Estimated by a model fitted to DFT

Q: What does estimated HSE06 give for the Ge_Zn-Si_Se complex in zinc-blende ZnSe (remark: shallow levels aren't counted)?
A: The location of ε(+2/+1) above the valence band edge is 0.25 eV.

Task: estimate the surrogate HSE06 result for the Ti-on-Si substitution with one Te atom in place of a host Si atom as its nearest neighbour in diamond cubic Si (remark: shallow levels aren't counted).
Answer: transition level above valence band (+2/+1) 0.66 eV

Task: estimate the surrogate HSE06 result for the nearest-neighbour configuration of Se occupying one O site and a single Al atom replacing Ga in β-Ga2O3 (remark: shallow levels aren't counted).
Answer: transition level above valence band (+6/+4) 0.42 eV

Q: What does ML-HSE06 give for barium at a silicon site next to scandium on the silicon site in hafnon, HfSiO4 (remark: shallow levels aren't counted)?
A: The ε(+2/+1) above the valence band maximum is 0.4 eV.